Values estimated by a neural network for materials that may not exist.

We ran ML-HSE06 hybrid DFT on Mn3LiKTe4 (#2) and found that its predicted band gap Eg is 2.56 eV. We ran ML-HSE06 hybrid DFT on Ag3Te2S (#63) and found that its predicted band gap Eg is 0.00 eV. We ran ML-HSE06 hybrid DFT on C2H3Cl3GaN (#62) and found that its predicted band gap Eg is 6.45 eV. When TaRbB2O6 (#31) is calculated with ML-GW (G0W0@r2SCAN), the predicted band gap Eg is 6.22 eV. We ran ML-HSE06 hybrid DFT on Mn2Te3 (#193) and found that its predicted band gap Eg is 0.00 eV. We ran ML-HSE06 hybrid DFT on SnAu2TeS2 (#44) and found that its predicted band gap Eg is 0.69 eV. We ran ML-HSE06 hybrid DFT on Bi2Hf24Zr11Sn11O96 (P1) and found that its predicted band gap Eg is 2.27 eV. We ran ML-HSE06 hybrid DFT on Tl2V(SeO4)2·6H2O (#14) and found that its predicted band gap Eg is 4.09 eV.